Estimates only: a machine-learned model predicted what each named method would give, and no value below is a calculation or measurement. Some random noise has been added.

Result for an overlayer of In(101) on TiSi(001) (FeB structure) with Cl impurities at 8.5e14 cm⁻² at the buried interface (remark: this method has passed no lab check, and failed one on pairs that react), ML-predicted r2SCAN+rVV10 level, interfacial work of separation: about 0.9 J/m².
Our ML-predicted r2SCAN estimate of the interfacial work of separation (both surfaces relaxed, impurity retained by the one that binds it more strongly) for an interface holding 1.1e15 atoms/cm² of H between TiAl(101) and TaN-ended ε-Fe2N-type Ta2N(11-21) (remark: not checked against measurements) is 2.1 J/m2.
For reference, the ML-predicted r2SCAN relaxed work of separation (impurity left on the energetically preferred surface) for the W(110)/FeSi-type RhSi(001) stack with C impurities at 5.7e14 cm⁻² between the layers (remark: not checked against measurements) is 2.4 J/m2.
The table lists the ML-predicted r2SCAN impurity-modified work of separation for V(110) on PbF2(111) (fluorite structure) with Al at a dose of 4.4e14 cm^-2 between them (remark: not checked against measurements) as 1.3 J/m2.
The ML-predicted r2SCAN+rVV10 number for the work of separation (relaxed separated slabs minus the joined interface, per unit area, with the impurity on its preferred side) of Pd(001) on Li3PO4(010) (lithiophosphate structure) with H at a dose of 1.0e15 cm^-2 trapped beneath the film (remark: this method failed a lab check: a work of adhesion's change between two substrates) is 0.7 J/m2.
As for C40-type NbSi2(0001) coated with In(101), with O at 0.89 monolayer coverage at the boundary (remark: not checked against measurements), the interfacial work of separation (both surfaces relaxed, impurity retained by the one that binds it more strongly) with ML-predicted r2SCAN comes out at 0.4 J/m².
